Surrogate-model predictions

Within ML-predicted hybrid DFT (HSE06), the C(O)–Mo(Hf) complex in monoclinic HfO₂ in No. 14 is found to have a pair binding energy (neutral defects, positive if bound) of 3 eV.